Formula	Symmetry	Method	Minimum unscreened plasma frequency [eV]
F₉PdZn₂	P4/mmm, tetragonal	ML-DFT-r2SCAN	0.94
Nb5Rh4Zn	P4/mmm	ML-DFT-r2SCAN	4.65
Ti-Pt-Au-Al compound Ti₂PtAuAl₂	P-6m2, hexagonal	ML-DFT-r2SCAN	3.08
Nd₆PTe₅	Amm2, orthorhombic	ML-r²SCAN+rVV10	2.43
Au-Ga compound AuGa₂	Cmmm, orthorhombic	ML-DFT-r2SCAN	6.50
lanthanum tin silicide (La₃Sn₃Si)	Imm2, orthorhombic	ML-DFT-r2SCAN	1.70
CoPt6Ge	Fmmm	ML-DFT-r2SCAN	3.64
palladium silver antimonide (Pd₆Ag₃Sb)	P2₁/m, monoclinic	ML-DFT-r2SCAN	3.47